Estimated by a model fitted to DFT

compound, functional, remark, work per unit area to separate the interface into two free surfaces [J/m^2]
film of LaBr3(10-10) on La2O2Te(103), estimated r²SCAN+rVV10, -, 0.38
Pm-3m SrHg(110) on Fm-3m PbS(100), estimated r²SCAN+rVV10, this method failed a lab check: work of separation, 1.06
film of InN(10-10) on InGaN2(100) [wurtzite (11-20)], estimated r²SCAN+rVV10, -, 1.79
film of ZrB2(11-20) on LiCl(100), estimated r²SCAN+rVV10, this method failed a lab check: work of separation, 0.96